Within ML-r²SCAN+rVV10, a TaN(10-10) [P-6m2]/orthorhombic PtF4(100) junction (remark: this method failed a lab check) is found to have an ideal work of separation (W_sep) of 1.41 J/m².
Within ML-r²SCAN+rVV10, an orthorhombic CaH2(100)/trigonal BeF2(10-10) junction (remark: this method failed a lab check) is found to have an ideal work of separation (W_sep) of 1.41 J/m².
Within ML-r²SCAN+rVV10, Fd-3m YIr2(111) on C2/m Ta2Te3(20-1) (remark: this method failed a lab check) is found to have an ideal work of separation (W_sep) of 1.72 J/m².
a tetragonal Zr3GeO8(001)/monoclinic YTaO4(001) junction was studied in ML-r²SCAN+rVV10 (remark: this method failed a lab check), where its ideal work of separation (W_sep) equals 2.97 J/m².